Estimates for ideal, clean interfaces

ML-predicted r2SCAN+rVV10 gives PtSn(10-10) grown on ZrGe(110) a work of separation per unit area of 2.1 J/m2.